Machine-learning estimates for known or invented materials:

ML-r²SCAN with HSE06 band edges run on interface between PdSn and Si(001), with interfacial Al (remark: this method failed a lab check) finished: barrier height Φ_Bn = 0.62 eV
ML-r²SCAN with HSE06 band edges run on interface between Zr₅Si₃ and Ge(001) (remark: this method failed a lab check) finished: barrier height Φ_Bn = 0.50 eV
ML-r²SCAN with HSE06 band edges run on TaIr3 on AlN(000-1) (remark: this method failed a lab check) finished: barrier height Φ_Bn = 2.40 eV
ML-r²SCAN with HSE06 band edges run on interface between RhPb₂ and Si(001) (remark: this method failed a lab check) finished: barrier height Φ_Bn = 0.63 eV